Estimates, from a fitted model

# ML-estimated bandgap [eV]; ML-estimated melting temperature T_m [K]; ML-estimated ΔH_f [eV/atom]; ML-estimated Debye temperature [K]
Rb5Ge0.2Si0.8P3 is 1.43 962 -0.55 167
CsPb0.51Sn0.49I3 is 1.34 787 -1.06 113
Hg3Bi2(SI4)2 is 2.10 664 -0.39 106
Sr2ZnCu2S1.5Se0.5O2 is 2.46 1537 -1.72 305
LiBr0.85F0.15 is 7.48 811 -1.98 282
LaH0.92I0.2Cl1.8 is 5.22 1094 -2.15 231
PrHI4 is 3.21 651 -1.17 119
Cu2SiO4 is 2.60 1477 -1.79 479
Bi2SeRe2O11 is 3.04 909 -1.45 224
Eu3Se4AsBr is 1.69 1294 -1.69 191
KAl0.1Te1.9O6 is 1.72 1241 -1.39 361
Sb2Te2.9Se0.1 is 0.30 845 -0.13 165
Cu4Au3GeSe8 is 0.69 912 -0.16 191
Tb4GaAsO9 is 4.21 1896 -3.21 400
Sn2SCl2 is 2.27 686 -0.86 185
Mn1.9Fe0.1SiO4 (Pnma) is 4.69 1618 -2.53 528